Estimates for ideal, clean interfaces

Ca2AsI (10-14) with a MoB (001) overlayer
functional: surrogate r²SCAN+rVV10
remark: this method failed a lab check: work of separation
work of separation: 1.19 J/m2

V8N (100) with a HfN (100) overlayer
functional: surrogate r²SCAN+rVV10
work of separation: 3.82 J/m2

Au(001) on Ta-ended Ta2AlC(0001) (211 MAX structure)
functional: surrogate r²SCAN+rVV10
remark: this method has passed no lab check, and failed one on pairs that react
work of separation: 4.15 J/m2

Pna21 MgSiN2(100) on P-3m1 Sm2O2S(01-11)
functional: surrogate r²SCAN+rVV10
work of separation: 1.69 J/m2

Fm-3m Ac(110) on Fm-3m TaN(100)
functional: surrogate r²SCAN+rVV10
work of separation: 1.51 J/m2

Zr (0001) with a Zr5Ge3 (10-10) overlayer
functional: surrogate r²SCAN+rVV10
work of separation: 3.58 J/m2

FeSi (110) with a NdMg2 (110) overlayer
functional: surrogate r²SCAN+rVV10
remark: this method failed a lab check: work of separation
work of separation: 3.01 J/m2

RbAlF4 (111) with a Bi2Ru2O7 (100) overlayer
functional: surrogate r²SCAN+rVV10
remark: this method failed a lab check: work of separation
work of separation: 0.55 J/m2

TiSi2 (010) (Fddd) with a TiSi (001) overlayer
functional: surrogate r²SCAN+rVV10
work of separation: 2.48 J/m2

IrP3 (100) with a SrHfO3 (010) overlayer
functional: surrogate r²SCAN+rVV10
work of separation: 1.32 J/m2

Ta2C (0001) with a WB (001) overlayer
functional: surrogate r²SCAN+rVV10
work of separation: 5.94 J/m2

MoN (10−11)–CuPd (110) interface
functional: surrogate r²SCAN+rVV10
remark: this method has passed no lab check, and failed one on pairs that react
work of separation: 3.17 J/m2

SnO2 (100) with a RbGeI3 (110) overlayer
functional: surrogate r²SCAN+rVV10
work of separation: 0.58 J/m2

P-3m1 Ta2C(0001) on Fddd TiGe2(111)
functional: surrogate r²SCAN+rVV10
work of separation: 3.81 J/m2

Im-3m Cs(110) on Pnma MoGe2(001)
functional: surrogate r²SCAN+rVV10
work of separation: 1.27 J/m2

AlAs (110) with a SrTl (110) overlayer
functional: surrogate r²SCAN+rVV10
remark: this method failed a lab check: work of separation
work of separation: 1.32 J/m2